Formula  Symmetry  Theory  Result
RbLiTiF6  P21/c, #14  ML-r2SCAN meta-GGA  tensile modulus 37.5 GPa
ZnIn2GeO6  R3, #146  ML-r2SCAN meta-GGA  universal anisotropy index (5G_V/GR + KV/KR − 6) 0.92
N9H20Cl2O4Ge  P-1, #2  ML-r2SCAN meta-GGA  r2SCAN-calculated gap in the absence of spin-orbit effects 4.24 eV
Ca5Mn2Be2AsN5  Cm, #8  ML-r2SCAN meta-GGA  width of the largest phonon bandgap 127 cm⁻¹